Machine-learning estimates, not calculations

Task: estimate the ML-predicted r²SCAN+rVV10 result for P2/c GdTaO4(010)/I41/a SrZnF4(112).
Answer: work of separation 1.48 J/m²